ML estimates for possibly hypothetical materials (not simulated directly).

formula	functional	remark	Young modulus [GPa]
glassy (Ga2O3)0.291(SnO2)0.507(Y2O3)0.201	ML-r2SCAN+rVV10	a learned potential made the glass	121